According to ML-HSE06 + spin-orbit coupling, the InAlAs (In fraction 0.75)/In<sub>0.25</sub>Al<sub>0.75</sub>As<sub>0.125</sub>Sb<sub>0.875</sub> heterojunction, pseudomorphic on GaSb(110) (remark: this method failed a lab check) has a valence band offset ΔE<sub>v</sub> (positive if lower in In<sub>0.25</sub>Al<sub>0.75</sub>As<sub>0.125</sub>Sb<sub>0.875</sub>) of -0.40 eV. According to ML-HSE06 + spin-orbit coupling, the AlGaAs (Al fraction 0.625)/In<sub>0.25</sub>Ga<sub>0.75</sub>As<sub>0.3125</sub>P<sub>0.6875</sub> heterojunction, pseudomorphic on GaAs(001) (remark: this method failed a lab check) has a valence band offset ΔE<sub>v</sub> (positive if lower in In<sub>0.25</sub>Ga<sub>0.75</sub>As<sub>0.3125</sub>P<sub>0.6875</sub>) of -0.08 eV.